{"formula": "Sr2TiSn2O8", "sg": "P-62m", "xc": "ML-r²SCAN, quasi-harmonic to first order", "direction-averaged linear expansion coefficient αL(300 K) computed with the r2SCAN functional [ppm/K]": 7.3}
{"formula": "Cs10Ti5H12F18", "sg": "P-3m1", "xc": "ML-r²SCAN, quasi-harmonic to first order", "direction-averaged linear expansion coefficient αL(300 K) computed with the r2SCAN functional [ppm/K]": 29.3}
{"formula": "TaW8", "sg": "P-3m1", "xc": "ML-r2SCAN", "average linear thermal expansion coefficient at 300 K [ppm/K]": 4.5}
{"formula": "Sc2GeO5", "sg": "Cm", "xc": "ML-r²SCAN, quasi-harmonic to first order", "direction-averaged linear expansion coefficient αL(300 K) computed with the r2SCAN functional [ppm/K]": 4.5}
{"formula": "Ca8CuAgF20", "sg": "Fmm2", "xc": "ML-r2SCAN", "average linear thermal expansion coefficient at 300 K [ppm/K]": 17.6}
{"formula": "Sc7TaN8", "sg": "Fm-3m", "xc": "ML-r2SCAN", "average linear thermal expansion coefficient at 300 K [ppm/K]": 7.3}
{"formula": "dirhodium phosphide (Rh2P)", "sg": "Pnma", "xc": "ML-r2SCAN", "average linear thermal expansion coefficient at 300 K [ppm/K]": 9.3}
{"formula": "V2GaSi", "sg": "P63/mmc", "xc": "ML-r²SCAN, quasi-harmonic to first order", "direction-averaged linear expansion coefficient αL(300 K) computed with the r2SCAN functional [ppm/K]": 8.9}
{"formula": "InSi5GeN9", "sg": "P-1", "xc": "ML-r2SCAN", "average linear thermal expansion coefficient at 300 K [ppm/K]": 2.0}
{"formula": "Al2Ge2O7", "sg": "C2/c", "xc": "ML-r2SCAN", "average linear thermal expansion coefficient at 300 K [ppm/K]": 2.4}
{"formula": "niobium oxynitride (NbON)", "sg": "C2/m", "xc": "ML-r²SCAN, quasi-harmonic to first order", "direction-averaged linear expansion coefficient αL(300 K) computed with the r2SCAN functional [ppm/K]": 3.1}
{"formula": "Ba2MnPoO6", "sg": "Fm-3m", "xc": "ML-r²SCAN, quasi-harmonic to first order", "direction-averaged linear expansion coefficient αL(300 K) computed with the r2SCAN functional [ppm/K]": 12.5}